Estimated by a model fitted to DFT

3C-SiC, Cd at a Si site next to Ga on the Si site by surrogate HSE06 => energy released by the reaction Cd_Si(0) + Ga_Si(0) → Cd_Si–Ga_Si(0) 0.35 eV
polar orthorhombic HfO2, 1NN complex of Zr at a site normally held by Hf with Nb occupying one Hf site by surrogate HSE06 => binding energy (positive if they attract) (between neutral defects) 0.03 eV
diamond cubic Si [Fd-3m], Te on Si's site next to interstitial vanadium (V, which isn't a vacancy) by ML-HSE => complex binding energy (energy cost of separating the pair) for neutral pair from neutral constituents 0.98 eV